Q: What does ML-r2SCAN+rVV10 with HSE06 band edges give for the cubic LaAlO3(110)/orthorhombic Bi2Al4O9(001) heterojunction?
A: The band offset VBM(LaAlO3) − VBM(Bi2Al4O9) is -0.43 eV.